monoclinic Ca2Hf6O11N2 [Cm, monoclinic]
functional: ML-r²SCAN
density of states effective mass of holes: 8 mₑ

rhombohedral Rb3Al3PtO8 [R-3m, rhombohedral]
functional: ML-r²SCAN shifted to the HSE06 gap
n(0): 1.8

monoclinic YTm3O6 [P2_1/m, monoclinic]
functional: ML-r²SCAN with spin–orbit coupling
spin-splitting parameter α of the valence band: 0.000 eV Å

monoclinic Mg3MoN4 [P2/c, monoclinic]
functional: ML-r²SCAN
reflectance in the transparent region below the gap: 0.21